Source of all values: a machine-learned model estimating the named method's output, not calculations or measurements. Some random noise has been added.

For an As vacancy complexed with Al on the Ga site in CuAu-type In<sub>0.5</sub>Ga<sub>0.5</sub>As (ordered alloy structure), we find the ML-HSE06 hybrid DFT binding energy (positive if they attract) (between neutral defects) to be about -0.21 eV.
We consider Sr on Ga's site next to W on In's site in InGaZnO4 (P2/m, an ordered alloy), for which the ML-HSE06 hybrid DFT pair binding energy (neutral defects, positive = bound) is 1.8 eV.
The ML-HSE06 hybrid DFT result for the binding energy (positive if they attract) (between neutral defects) of Bi on O's site next to interstitial C in tetragonal SrTiO3 (I4/mcm) is 1.72 eV.
The ML-HSE06 hybrid DFT binding energy (positive if they attract) (between neutral defects) for a vacancy of Sn next to W on Sn's site in rutile SnO2 (P42/mnm) is about 2.87 eV.
For reference, the ML-HSE06 hybrid DFT association energy for neutral defects (positive means attraction) for C_Cd–P_Cd in cubic CdTe is 0.4 eV.
The ML-HSE06 hybrid DFT number for the pairing energy for neutral defects (energy released on pairing) of Bi on O's site next to interstitial Au in ZrSiO4 (I41/amd) is about 1.5 eV.
The value we adopt for the ML-HSE06 hybrid DFT complex binding energy (neutral defects, positive if bound) of interstitial O next to interstitial Sc in InGaZnO4 (P2/m, an ordered alloy) is 2.9 eV.
In this work, the E_bind (energy cost of separating the pair) for neutral pair from neutral constituents for the complex formed by C incorporated on the O sublattice and W incorporated on the Ga sublattice in beta-Ga2O3 at the ML-HSE06 hybrid DFT level is 1.4 eV.
At the ML-HSE06 hybrid DFT level, the binding energy (positive if they attract) (between neutral defects) for Te on S's site next to interstitial S in zinc-blende ZnS (F-43m) is 0.0 eV.
We report the ML-HSE06 hybrid DFT pair binding energy (neutral pair from neutral constituents, positive means attraction) for a Li_{C}-Zr_{C} pair in C (Fd-3m) as 6.58 eV.
The ML-HSE06 hybrid DFT prediction for the complex binding energy for neutral defects (positive if bound) of Te on C's site next to interstitial O in 4H-SiC (P63mc) is 2.0 eV.
Within the ML-HSE06 hybrid DFT approximation, the association energy for neutral defects (isolated defects minus complex) for C on O's site next to Se on O's site in HfZrO4 (Pc, an ordered alloy) takes the value 1.25 eV.
The value we adopt for the ML-HSE06 hybrid DFT binding energy (positive if they attract) (between neutral defects) of interstitial Cl next to interstitial Mo in ZrSiO4 (I41/amd) is 5.4 eV.
ML-HSE06 hybrid DFT binding energy of the complex for neutral pair from neutral constituents (energy cost of separating the pair) for S on O's site next to Si on O's site in wurtzite ZnO (P63mc): about 0.20 eV.
For a system consisting of the La–P complex (La_Be–P_O) in wurtzite BeO (P6₃mc), the ML-HSE06 hybrid DFT binding energy (positive if they attract) (between neutral defects) is 5.2 eV.
